# ML estimates for known or invented materials

- SrTa2V9GeN4 (space group P63mc): ML-DFT (r2SCAN) stiffness coefficient c11 344 GPa
- P2Se (space group C2/c): ML-DFT (r2SCAN) stiffness coefficient c11 48 GPa
- Rh₉In₃Al₄Mg₅ (space group Pmc2₁, No. 26): ML-DFT (r2SCAN) stiffness coefficient c11 233 GPa
- ZnLa₅Ge₂ (space group I4/mcm, No. 140): ML-DFT (r2SCAN) stiffness coefficient c11 76 GPa